# ML estimates for materials that may not exist

[ML-r²SCAN] Sr3Ca3Ni2Sn (P-421m): energy of formation = -0.2 eV/atom
[ML-r²SCANh] triclinic Ga8PdTa6MoO32 (P1): energy of formation = -2.4 eV/atom